Rough figures, taken from calculations and perturbed at random

wurtzite aluminum nitride (P6_3mc), beryllium–boron defect pair (BeAl–BAl); approximate HSE06; pairing energy for neutral defects (energy released on pairing): 0.28 eV
bixbyite yttrium oxide, nitrogen–calcium defect pair (NO–CaY); approximate HSE06 (remark: the host may rearrange around Ca_Y–N_O(+5); Ca_Y–N_O(+5) may not be converged; the host may rearrange around Ca_Y(+1)); pairing energy for Fermi level at the host's own trapped hole's level (energy released on pairing): 1.14 eV
cubic aluminum arsenide, tellurium–silicon defect pair (TeAs–SiAl); approximate HSE06; (2+/0) transition level above the valence band: 1.27 eV
monoclinic zirconia, nitrogen–calcium defect pair (NO–CaZr); approximate HSE06; (2+/1+) double donor level above the valence band: 1.98 eV
monoclinic hafnium oxide (P2_1/c), fluorine–lanthanum defect pair (F(i)–La(Hf)); approximate HSE06 (remark: the host may rearrange around La_Hf–F_i(0); the host may rearrange around F_i(0); F_i can rearrange into a lower defect); pairing energy for (La(Hf)–F(i))× formed from La(Hf)× + F(i)× (energy released on pairing): 2.06 eV
wurtzite beryllium oxide (P6_3mc), hydrogen–vacancy defect pair (H(i)–V(Be)); approximate HSE06; (0/1−) acceptor level above the valence band: 2.36 eV
BN (P63/mmc), In migration by the interstitial mechanism, hexagonal, charge +1; approximate r2SCAN; E_m in the (0 0 1) plane: 0.27 eV
silicon-I, nickel–boron defect pair (Ni(i)–B(Si)); approximate HSE06; pairing energy for Fermi energy at the conduction band edge (energy released on pairing): 0.13 eV
IGZO (P2/m), vacancy–silicon defect pair (VZn–SiGa), ordered alloy; approximate HSE06; pairing energy for Fermi energy at mid-gap (energy released on pairing): 0.92 eV
wurtzite gallium nitride, lithium–boron defect pair (LiGa–BGa); approximate HSE06; pairing energy for (B(Ga)–Li(Ga))′′ formed from B(Ga)× + Li(Ga)′′ (energy released on pairing): -0.14 eV
zinc-blende gallium arsenide, vacancy–tellurium defect pair (VAs–TeAs); approximate HSE06 (remark: the host may rearrange around Te_As–v_As(0); Te_As–v_As can rearrange into a lower defect; v_As can rearrange into a lower defect); pairing energy for neutral defects (energy released on pairing): 1.03 eV
molybdenite (molybdenum disulfide) (P6_3/mmc), fluorine–chlorine defect pair (FS–ClS); approximate HSE06; pairing energy for (Cl(S)–F(S))• formed from Cl(S)• + F(S)× (energy released on pairing): -0.22 eV
cuprous oxide (Pn-3m), hydrogen–vacancy defect pair (H(i)–V(O)); approximate HSE06 (remark: the host may rearrange around H_i(-1)); pairing energy for Fermi energy at the conduction band edge (energy released on pairing): 0.67 eV
HfZrO4 (Pc), C on O's site next to F on O's site, an ordered alloy; approximate HSE06; (3+/1+) transition level above the valence band: 2.83 eV
Au (Fm-3m), Nb migration by the vacancy mechanism, fcc, on Au's site, paired with a vacancy of Au; approximate r2SCAN; migration barrier in all three dimensions: 1.41 eV
4H-SiC (P63mc), Si on C's site next to interstitial C; approximate HSE06 (remark: Si_C–C_i(+4) has rearranged away from the named sites; Si_C–C_i(+4) may not be converged; Si_C–C_i(+2) has rearranged away from the named sites); (4+/2+) transition level above the valence band: 1.09 eV
alpha-alumina (R-3c), oxygen–yttrium defect pair (O(i)–Y(Al)); approximate HSE06; pairing energy for (Y(Al)–O(i))• formed from Y(Al)× + O(i)• (energy released on pairing): 0.83 eV
alpha-quartz silica, silicon–oxygen divacancy (VSi–VO); approximate HSE06; (0/1−) acceptor level above the valence band: 3.86 eV
monoclinic gallium oxide, beryllium–aluminum defect pair (BeGa–AlGa); approximate HSE06; (0/1−) acceptor level below the conduction band: 2.45 eV
titanium dioxide (P4_2/mnm), migration of the Cl(O)–V(O) pair, rutile, charge state +3; approximate HSE06; migration barrier in all three dimensions: 1.4 eV
scandium oxide (Ia-3), interstitial tungsten (W(i)) diffusion, bixbyite, charge state +6; approximate r2SCAN (remark: r2SCAN's barrier changed by -1.05 eV from the smaller supercell to the larger, so it may not be converged in the cell's size; In r2SCAN a form with the displaced host atom further from the guest, or the host further rearranged, lies up to 1.3 eV below the lowest compact form); migration barrier in all three dimensions: 2.12 eV
carbon (Fd-3m), oxygen–arsenic defect pair (OC–AsC); approximate HSE06 (remark: As_C–O_C(0) has rearranged away from the named sites); pairing energy for neutral defects (energy released on pairing): 4.33 eV
tin dioxide (P4_2/mnm), migration of the Zr(Sn)–V(Sn) pair, rutile, charge state -4; approximate r2SCAN; migration barrier in all three dimensions: 2.81 eV
zinc-blende ZnSe, vacancy–indium defect pair (VZn–InZn); approximate HSE06; (0/1−) acceptor level above the valence band: 0.18 eV